Surrogate-model predictions for materials that may not exist (not first-principles results):

ML-r2SCAN+rVV10 run on cubic Cu₃Ga₅P₂Se₆ (I4̄3m, cubic) finished: cohesive energy = 3.72 eV/atom
ML-r²SCAN run on Zr9Al7GaFe24Rh5 (P-62m) finished: mean interband ε2 from 800 to 2500 nm = 47.4
ML-r²SCAN run on rhombohedral TiWFe₄Co₂ (R3m, rhombohedral) finished: largest atomic moment = 2.75 μB
ML-r2SCAN+rVV10 with HSE06 band edges run on antiperovskite Na₃OCl (100) on top of β-SiB₃ (010) finished: conduction offset (film less substrate) = -0.32 eV